| Crystal | Functional | Remark | Predicted Tauc gap energy E$_T$ [eV] |
|---|---|---|---|
| amorphous 38.6Nb2O5–18.9Ta2O5–36.2MgO–6.3SiO2 (mol%) | ML-r2SCAN with HSE06's shift | a learned potential made the glass; this method failed a lab check | 4.38 |
| amorphous Y59Hf41 oxynitride with 41% N | ML-r2SCAN with HSE06's shift | a learned potential made the glass; this method failed a lab check | 3.36 |